Compound  Space group  Case  Functional  Remark  Result
Pd2WY  P4/nmm, #129  -  ML-r2SCAN  -  estimated electronic band gap 0.0 eV
amorphous Y73Al21Si6 oxide  -  -  ML-r2SCAN+rVV10  a learned potential made the glass  energy of formation ΔE_f -3.7 eV per atom
junction between β-Al1.25Ga0.75O3 and β-Ga2O3, coherently strained to (010)-oriented β-Al0.25In0.25Ga1.5O3  -  -  an ML model of a dielectric-dependent hybrid with spin–orbit coupling  this method failed a lab check  band offset VBM(β-Al1.25Ga0.75O3) − VBM(β-Ga2O3) -0.1 eV
CaGe2MgS6  C2/c, #15  -  ML-evGW0  -  estimated electronic band gap 3.6 eV
ScW2Cu  Cmcm  (010) surface  ML-r2SCAN  -  work function 3.1 eV
Al6HfO18Sr7  R-3, #148  Va_{O} center  ML-r2SCAN with HSE06 band edges  further charges may be stable  (1+/0) charge transition level above the VBM 3.7 eV
Ag2Ca8Sn  Cm, #8  -  ML-r2SCAN  -  Drude plasma frequency 2.0 eV
Al3C3Ti10  Imm2, #44  -  ML-r2SCAN  -  estimated electronic band gap 0.0 eV